Surrogate-model predictions

estimated HSE06 gives Sn substituting for Ti with one Na atom in place of a host Sr atom as its nearest neighbour in tetragonal SrTiO3 [I4/mcm] a binding energy for all-neutral constituents of 0.05 eV.
surrogate HSE06 gives La on B's site next to a vacancy of N in h-BN [P63/mmc] (remark: shallow levels aren't counted) a position of the +1/0 level above the VBM of 2.97 eV.
ML-HSE06 gives Fe at an interstitial site adjacent to Ga occupying one Sn site in litharge-type SnO a binding energy, neutral complex from neutral partners of 1.2 eV.
ML-estimated HSE06 gives a vacancy on the Ga site next to a missing Zn atom in crystalline InGaZnO4, with Ga and Zn ordered in rows a defect-pair binding energy for v_Ga(0) + v_Zn(-1) → v_Ga–v_Zn(-1) of 1.05 eV.
ML-predicted r2SCAN gives migration of interstitial Mo in Sc2O3 [Ia-3] (bixbyite, charge 0) a migration barrier of 1.76 eV.
ML-HSE06 hybrid DFT gives W at the La position adjacent to a vanadium interstitial in hexagonal La2O3 [P-3m1, trigonal] (remark: shallow levels aren't counted) a (3+/4+) charge transition level above the VBM of 2.65 eV.
surrogate HSE06 predicts that tungsten at an aluminum site next to a Li_i interstitial in α-Al2O3 [R-3c] (remark: shallow levels aren't counted) has a CBM-referenced depth of ε(-1/-2) of 0.9 eV.
estimated HSE06 predicts that the Ni interstitial directly beside one O atom in an interstitial position in diamond cubic Si [Fd-3m] has a Fermi-level-dependent binding energy at mid-gap of 0.36 eV.